an indium(101)/TiGa3(101) junction was studied in ML-r2SCAN+rVV10, where its contact potential equals -0.49 eV.
Within ML-r2SCAN+rVV10, a molybdenum(110)/NdMg2(100) junction is found to have a contact potential of 1.45 eV.
a Co2MnGe(110)/yttrium dodecaboride (100) junction was studied in ML-r2SCAN+rVV10, where its contact potential equals -0.13 eV.
a titanium(10-10)/YPt2(110) junction was studied in ML-r2SCAN+rVV10, where its contact potential equals -0.49 eV.
a Zr3O(0001)/cobalt disulfide (100) junction was studied in ML-r2SCAN+rVV10, where its contact potential equals -0.45 eV.
Within ML-r2SCAN+rVV10, a Pt3Si(110)/Ir4Si5(001) junction, lattice match 4 is found to have a contact potential of 0.88 eV.
Within ML-r2SCAN+rVV10, an YNi2(110)/TaIr3(111) junction is found to have a contact potential of -1.43 eV.
Within ML-r2SCAN+rVV10, a tantalum hemicarbide (01-11)/lanthanum monosulfide (100) junction is found to have a contact potential of 2.54 eV.
Pnma Ni2Si(001) on Im-3m Cr(100) was studied in ML-r2SCAN+rVV10, where its contact potential equals 0.94 eV.
Within ML-r2SCAN+rVV10, a Ta3S2(010)/vanadium nitride (100) junction is found to have a contact potential of 1.22 eV.
Fm-3m ScSe(100) on Fm-3m LaBi(100) was studied in ML-r2SCAN+rVV10, where its contact potential equals -0.81 eV.
Within ML-r2SCAN+rVV10, I4/mmm TiGa3(001) on P63/mmc Lu(0001) is found to have a contact potential of 0.79 eV.
a hafnium ditelluride (0001)/ruthenium(10-10) junction, lattice match 4 was studied in ML-r2SCAN+rVV10, where its contact potential equals -0.01 eV.
Within ML-r2SCAN+rVV10, Fm-3m Al(110) on I41/amd Sn(101), fit 4 is found to have a contact potential of -0.04 eV.
Within ML-r2SCAN+rVV10, a TiRu(110)/V3B2(100) junction is found to have a contact potential of 0.68 eV.
Within ML-r2SCAN+rVV10, an AuZn(111)/nickel monoboride (010) junction, lattice match 4 is found to have a contact potential of -0.61 eV.